Machine-learning estimates for possibly hypothetical materials (not calculations).

We ran ML-DFT-r2SCAN on Cs3Tl(SO4)2 [P-3m1] and found that its mean lattice thermal conductivity with one isotope of each element at 300 K by the Boltzmann equation in r2SCAN is 0.51 W/(m K).
We ran ML-r2SCAN+rVV10 on CaAl4Zn3P4S4 [C2/c] (absolute temperature 300 K) and found that its isotopically pure lattice thermal conductivity is 5.7 W/(m K).
We ran ML-DFT-r2SCAN on CsSb2O4(PO4) [C2/c] and found that its mean lattice thermal conductivity with one isotope of each element at 300 K by the Boltzmann equation in r2SCAN is 2.34 W/(m K).
When LaPbMoO6 [P42nm] (absolute temperature 300 K) is calculated with ML-r2SCAN+U, the isotopically pure lattice thermal conductivity is 2.01 W/(m K).
We ran ML-DFT-r2SCAN on ordered Ba0.5Sr0.5Al2O4 [Imm2] (absolute temperature 300 K) and found that its isotopically pure lattice thermal conductivity is 4.0 W/(m K).
We ran ML-r2SCAN+rVV10 on BaTbAgTe3 [Cmcm] (absolute temperature 300 K) and found that its isotopically pure lattice thermal conductivity is 1.33 W/(m K).
When Zn4GeTe5 [P3m1] (temperature: 300) is calculated with ML-r2SCAN+rVV10, the mean lattice thermal conductivity with one isotope of each element at 300 K by the Boltzmann equation in r2SCAN is 4.4 W/(m K).
When Ac3TaO7 [P4/m] (absolute temperature 300 K) is calculated with ML-DFT-r2SCAN, the isotopically pure lattice thermal conductivity is 2.90 W/(m K).